Surrogate-model predictions for materials that may not exist (not simulated directly):

ML-r2SCAN with HSE06 band edges run on stannic oxide [Pnma, orthorhombic], O self-interstitial, in the growth that favours it most (remark: further charges may be stable) finished: formation energy with Fermi level in mid gap = 3.17 eV
ML-r2SCAN with HSE06 band edges run on Cu2HgGeS4 [Pmn21], interstitial H, in the growth that favours it most (remark: further charges may be stable) finished: formation energy with Fermi level in mid gap = 1.38 eV
ML-r2SCAN with HSE06 band edges run on ordered Mg0.25Zn0.75Se [I-42m, tetragonal], F substitutional on Se, in the growth that favours it most (remark: further charges may be stable) finished: formation energy with Fermi level in mid gap = 1.51 eV
an ML model of the study of a defect (r2SCAN, against HSE06's band edges) run on C10H14MnN8O2 [P-1], interstitial K (remark: further charges may be stable) finished: defect's formation energy in mid-gap, under the growth that favours it = 1.92 eV
ML-r2SCAN with HSE06 band edges run on ordered Sr0.2Ca0.8O [C2/m, monoclinic], Nb substitutional on Ca, in the growth that favours it most (remark: further charges may be stable) finished: formation energy with Fermi level in mid gap = -0.77 eV
an ML model of the study of a defect (r2SCAN, against HSE06's band edges) run on zinc(II) oxide [P63mc, hexagonal], O self-interstitial (remark: further charges may be stable) finished: defect's formation energy in mid-gap, under the growth that favours it = 3.08 eV
ML-r2SCAN+rVV10 with HSE06 band edges run on CuCdSi3As5 [Cc], Ag on Cd's site, in the growth that favours it most (remark: further charges may be stable) finished: formation energy with Fermi level in mid gap = 0.16 eV
ML-r2SCAN with HSE06 band edges run on BaSnO3 [Pm-3m], interstitial Sn, in the growth that favours it most (remark: further charges may be stable) finished: formation energy with Fermi level in mid gap = 4.03 eV
ML-r2SCAN with HSE06 band edges run on Ba2SiS4 [P21/c], S vacancy, in the growth that favours it most (remark: further charges may be stable) finished: formation energy with Fermi level in mid gap = 1.28 eV
ML-r2SCAN+rVV10 with HSE06 band edges run on S3Sr2Zn [Pnma, orthorhombic], S monovacancy, in the growth that favours it most (remark: further charges may be stable) finished: formation energy with Fermi level in mid gap = 1.42 eV
ML-r2SCAN with HSE06 band edges run on Ac3GdO6 [Ia-3], Gd on Ac's site, in the growth that favours it most (remark: further charges may be stable) finished: formation energy with Fermi level in mid gap = -0.14 eV
an ML model of the study of a defect (r2SCAN, against HSE06's band edges, with one trapped carrier's self-interaction removed) run on Al2O7Si2 [Aea2, orthorhombic], S substitutional on O (remark: further charges may be stable) finished: defect's formation energy in mid-gap, under the growth that favours it = 0.90 eV
ML-r2SCAN with HSE06 band edges run on Ga2GeMgN4 [I-42m, tetragonal], Zn substitutional on Ga, in the growth that favours it most (remark: further charges may be stable) finished: formation energy with Fermi level in mid gap = 1.47 eV
an ML model of the study of a defect (r2SCAN, against HSE06's band edges, with one trapped carrier's self-interaction removed) run on ZnS [F-43m], Ga on S's site (remark: further charges may be stable) finished: defect's formation energy in mid-gap, under the growth that favours it = 3.01 eV
ML-r2SCAN with HSE06 band edges run on Cu6TaNbSe8 [F-43m], Ni on Cu's site, in the growth that favours it most (remark: further charges may be stable) finished: formation energy with Fermi level in mid gap = 0.59 eV
ML-r2SCAN with HSE06 band edges run on As2Mg [I4122, tetragonal], O substitutional on As, in the growth that favours it most (remark: further charges may be stable) finished: formation energy with Fermi level in mid gap = 3.65 eV
ML-r2SCAN with HSE06 band edges run on GaNbO6Zr [P-31c, trigonal], Ba substitutional on Zr, in the growth that favours it most (remark: further charges may be stable) finished: formation energy with Fermi level in mid gap = 3.89 eV
ML-r2SCAN with HSE06 band edges run on aluminum trifluoride [P4/nmm, tetragonal], H interstitial, in the growth that favours it most (remark: further charges may be stable) finished: formation energy with Fermi level in mid gap = 1.87 eV
ML-r2SCAN with HSE06 band edges run on ordered Ga0.125Al0.875N [Cm, monoclinic], Pd substitutional on Ga, in the growth that favours it most (remark: further charges may be stable) finished: formation energy with Fermi level in mid gap = 5.79 eV
an ML model of the study of a defect (r2SCAN+rVV10, against HSE06's band edges) run on PbS [Pnma], interstitial Br (remark: further charges may be stable) finished: defect's formation energy in mid-gap, under the growth that favours it = 2.22 eV
ML-r2SCAN with HSE06 band edges run on La2S5Sn [Pbam, orthorhombic], P substitutional on S, in the growth that favours it most (remark: further charges may be stable) finished: formation energy with Fermi level in mid gap = 1.08 eV
an ML model of the study of a defect (r2SCAN, against HSE06's band edges) run on Bi2Mo3O12 [P21/c], interstitial Al (remark: further charges may be stable) finished: defect's formation energy in mid-gap, under the growth that favours it = 0.18 eV
ML-r2SCAN with HSE06 band edges run on Rb2WO4 [C2/m], interstitial Cl, in the growth that favours it most (remark: further charges may be stable) finished: formation energy with Fermi level in mid gap = 1.97 eV
an ML model of the study of a defect (r2SCAN+rVV10, against HSE06's band edges) run on Rb2In4AgTe3As3 [Pbcm], interstitial H (remark: further charges may be stable) finished: defect's formation energy in mid-gap, under the growth that favours it = 1.37 eV